Estimates, from a fitted model

compound | ML-estimated Debye temperature [K]
V2AsPd3 is 285
Sr$_4$Rh$_3$S$_{10}$ is 278
Ga$_{2}$Mn$_{2}$YC is 369
Pm-3n P$_3$O is 338
Zr$_{6.22}$Pt$_{0.146}$Pd$_{0.584}$Te$_{2.05}$ is 281
Na$_2$Cr$_3$Sb$_3$ is 200
Pnma CaCeAu is 158
HfPd$_2$ is 234
La$_2$Ir$_2$O$_7$ is 391
Hf$_{1.04}$Mn$_{1.007}$Zn$_{0.053}$P$_{0.9}$ is 403
YGaP$_3$ is 378
ScCoBi is 268
SbIr is 256
KIn3Te5 is 132
LaHgGa$_3$ is 255
R-3 MnAsSe3 is 196
P2$_1$/c IrLaO$_6$Sr$_2$ is 356
CsTiAs$_2$S$_8$ is 206
LaPdSn$_2$ is 227
Cd$_3$GeRh is 239
K$_8$NbMg$_5$Te is 161
BaGeTe3 is 148
R-3c Mg$_{19}$Ho$_{14}$ is 249
ZrInRh2 is 320